Estimated by a model fitted to DFT

At the ML-predicted r2SCAN+rVV10 level, the P4/mmm SrNb4O6(001)/Pa-3 MgSe2(100) interface (remark: this method failed a lab check: work of separation) shows an ideal work of separation (W_sep) of 1.03 J m⁻².